Formula	Space group	Theory	Optical polarizability [Å³ per formula unit]
titanium iron oxide (TiFe3O5)	Cmcm	ML-r2SCAN+U and HSE06	13.0
C4H14Hf2O10Te2P2	P-1	ML-r2SCAN+U and r2SCAN+U+rVV10	20.5
strontium aluminum fluoride	P2_1	ML-r²SCAN	5.51
Sn2Sr3CaTe6	C2/m	ML-r2SCAN and r2SCAN+rVV10	71
zinc orthoarsenite	Pbam	ML-r²SCAN	17.1
NH4CdBr3	Pnma	ML-HSE	16.3
CaBiIrPdO6	Cm	ML-HSE	22.5
silver bismuth tin sulfide (AgBiSnS4)	Imma	ML-HSE	28.5
Rb2AgTaS4	P-62m	ML-r2SCAN and r2SCAN+rVV10	27.7
yttrium gallium oxide (YGa3O6)	P2/c	ML-HSE	12.9
Ra2AlF7	C2/c	ML-r²SCAN	11.8
magnesium cadmium zinc telluride (Mg2CdZn2Te5)	P4_22_12	ML-r²SCAN	49.2
radium scandium oxide (RaSc2O4)	Pc	ML-r²SCAN	13.1
Ag4Sb2S7	C2/c	ML-r²SCAN	57.3
LiBaNO4	P-42_1m	ML-HSE	7.9
NbInIrSO9	P2_12_12	ML-r²SCAN	22.5
Mg31TiMnNi2O36	P-1	ML-r2SCAN+U and HSE06	47.7
palladium zirconium oxide (PdZrO3)	P2_1/m	ML-r²SCAN	9.4
NaPr(WO4)2	P-1	ML-r²SCAN	18.8
rubidium manganate	Pnma	ML-HSE	11.5
LiSrCoF6	C2/c	ML-HSE	8.4
zinc molybdenum oxide (Zn2MoO4)	P4_122	ML-HSE	10.8
GdZnCdAgTe4	P1	ML-r2SCAN and r2SCAN+rVV10	42.1
C16H13NO	P-1	ML-r2SCAN and r2SCAN+rVV10	29.2